{"formula": "trechmannite AgAsS₂", "xc": "ML-r²SCAN", "mean longitudinal polar phonon [meV]": 23}
{"formula": "copper aluminum tin telluride (CuAlSnTe₄)", "sg": "I4̄", "xc": "ML-r2SCAN+rVV10 and r2SCAN", "mean longitudinal polar phonon [meV]": 22}
{"formula": "distrontium germanide (Sr₂Ge)", "sg": "Pnma", "xc": "ML-r²SCAN", "mean longitudinal polar phonon [meV]": 18}
{"formula": "Mg3ZnON2", "sg": "P4/mmm", "xc": "ML-r²SCAN", "mean longitudinal polar phonon [meV]": 72}
{"formula": "Cs₃Ge₂SbP₂", "sg": "P2", "xc": "ML-r2SCAN+rVV10 and r2SCAN", "mean longitudinal polar phonon [meV]": 13}
{"formula": "RaSiF₆", "sg": "R3̄", "xc": "ML-r²SCAN", "mean longitudinal polar phonon [meV]": 36}
{"formula": "radium tin fluoride (RaSnF₄)", "sg": "P4/nmm", "xc": "ML-r2SCAN+rVV10 and r2SCAN", "mean longitudinal polar phonon [meV]": 36}
{"formula": "PbK₂TeO₆", "sg": "R3", "xc": "ML-r²SCAN", "mean longitudinal polar phonon [meV]": 52}
{"formula": "Sc₈Na₂₄Se₃S₂₁", "sg": "P2₁/c", "xc": "ML-r²SCAN", "mean longitudinal polar phonon [meV]": 34}
{"formula": "silver tantalum niobium telluride (Ag₆TaNbTe₈)", "sg": "P4̄m2", "xc": "ML-r2SCAN+rVV10 and r2SCAN", "mean longitudinal polar phonon [meV]": 14}
{"formula": "BaCdH₈C₁₄O₅", "sg": "Pm", "xc": "ML-r²SCAN", "mean longitudinal polar phonon [meV]": 30}
{"formula": "ErRhO3", "sg": "Pnma", "xc": "ML-r²SCAN", "mean longitudinal polar phonon [meV]": 44}
{"formula": "strontium indium oxide (Sr₃In₄O₉)", "sg": "R3", "xc": "ML-r²SCAN", "mean longitudinal polar phonon [meV]": 56}
{"formula": "ZnCu₂Sr₂O₂Te₂", "sg": "P1̄", "xc": "ML-r²SCAN", "mean longitudinal polar phonon [meV]": 28}
{"formula": "In₂Mg₂Se₃S₂", "sg": "P3̄m1", "xc": "ML-r2SCAN+rVV10 and r2SCAN", "mean longitudinal polar phonon [meV]": 31}
{"formula": "CTaO₄", "sg": "I4₁/amd", "xc": "ML-r²SCAN", "mean longitudinal polar phonon [meV]": 74}
{"formula": "FeKSO", "sg": "Amm2", "xc": "ML-r²SCAN", "mean longitudinal polar phonon [meV]": 34}
{"formula": "Si5H4O8", "sg": "P-1", "xc": "ML-r²SCAN", "mean longitudinal polar phonon [meV]": 88}
{"formula": "C₁₀H₁₂La₂O₁₄", "sg": "P2₁/c", "xc": "ML-r2SCAN+rVV10 and r2SCAN", "mean longitudinal polar phonon [meV]": 46}
{"formula": "W2OSe3", "sg": "P3m1", "xc": "ML-r2SCAN+rVV10 and r2SCAN", "mean longitudinal polar phonon [meV]": 41}
{"formula": "PbZr(AsO4)2", "sg": "I-4m2", "xc": "ML-r²SCAN", "mean longitudinal polar phonon [meV]": 53}
{"formula": "strontium magnesium selenide (SrMgSe₂)", "sg": "R3̄m", "xc": "ML-r²SCAN", "mean longitudinal polar phonon [meV]": 30}
{"formula": "lithium manganese protactinium sulfide (LiMnPaS₄)", "sg": "Imma", "xc": "ML-r2SCAN+rVV10 and r2SCAN", "mean longitudinal polar phonon [meV]": 36}
{"formula": "rubidium metasilicate (Rb₂SiO₃)", "sg": "P2₁/c", "xc": "ML-r²SCAN", "mean longitudinal polar phonon [meV]": 35}